Neural-network predictions for real and hypothetical materials (not simulated directly)

At the ML-r2SCAN+rVV10 with HSE06 band edges level, a F-43m NiMnSb(110) contact on Fd-3m ZnGa2O4(111) (remark: this method failed a lab check) shows an electron barrier of 1.2 eV.